Surrogate-model predictions

| crystal | method | remark | ideal work of separation [J m⁻²] |
|---|---|---|---|
| Pm-3m ZrIr3(110) on Pm-3n Mo3Si(110) | ML-predicted r2SCAN+rVV10 | - | 6.3 |
| GdScO₃ (110) grown on BeO (0001)B | ML-predicted r2SCAN+rVV10 | - | 2.22 |
| Ti₅Si₄ (001) grown on δ-NbN (100) | ML-predicted r2SCAN+rVV10 | - | 2.27 |
| TaAs (103) grown on Ta (100) | ML-predicted r2SCAN+rVV10 | - | 3.6 |
| Ru (101̄0) grown on SrZn₂As₂ (101̄1) | ML-predicted r2SCAN+rVV10 | this method failed a lab check: work of separation | 2.28 |
| C2/m BaBiO3(10-1) on P42/mnm FeGa3(101) | ML-predicted r2SCAN+rVV10 | - | 2.43 |
| Pm-3m VRh3(100) on P6/mmm TiB2(10-12) | ML-predicted r2SCAN+rVV10 | - | 5.15 |
| NbB₂ (101̄1) grown on WB₂ (0001) | ML-predicted r2SCAN+rVV10 | - | 4.71 |
| Co₂FeAl (100) grown on Cu₃Au (110) | ML-predicted r2SCAN+rVV10 | - | 3.34 |
| ZrB₂ (0001) grown on CoSn (0001) | ML-predicted r2SCAN+rVV10 | - | 5.15 |
| ZrCl₂ (0001) grown on TiO₂ (110) (P4₂/mnm) | ML-predicted r2SCAN+rVV10 | - | 0.32 |
| Cr(110) on ZrC(001) (rock salt structure) | ML-predicted r2SCAN+rVV10 | this method has passed no lab check, and failed one on pairs that react | 3.28 |
| tetragonal HfO₂ (100) grown on Li₂Se (110) | ML-predicted r2SCAN+rVV10 | - | 0.97 |
| Ba₂ZnSb₂ (010) grown on ZnCN₂ (110) | ML-predicted r2SCAN+rVV10 | - | 0.76 |
| Li (100) grown on TiSi (001) | ML-predicted r2SCAN+rVV10 | - | 1.79 |
| Nb₃Au (111) grown on FePt (100) | ML-predicted r2SCAN+rVV10 | - | 4.98 |
| IrGe₄ (101̄0) grown on CaI₂ (0001) | ML-predicted r2SCAN+rVV10 | this method failed a lab check: work of separation | 0.29 |
| monoclinic MoO₂ (010) grown on Ta₂Ni (110) | ML-predicted r2SCAN+rVV10 | - | 3.99 |
| Fddd Sc2Se3(001) on Fd-3m MgSc2S4(110) | ML-predicted r2SCAN+rVV10 | - | 0.83 |
| GaAs (100) grown on HfSe₃ (001) | ML-predicted r2SCAN+rVV10 | - | 0.44 |
| Fe₄N (100) grown on HoS (100) | ML-predicted r2SCAN+rVV10 | - | 2.54 |
| CoGa (110) grown on AgScSe₂ (101̄0) | ML-predicted r2SCAN+rVV10 | this method failed a lab check: work of separation | 1.27 |
| TiB₂ (101̄2) grown on SrS (100) | ML-predicted r2SCAN+rVV10 | this method failed a lab check: work of separation | 1.42 |
| Pt(001) on ZrO2(110) (polar orthorhombic hafnia structure) | ML-predicted r2SCAN+rVV10 | this method failed a lab check: a work of adhesion's change between two substrates | 1.69 |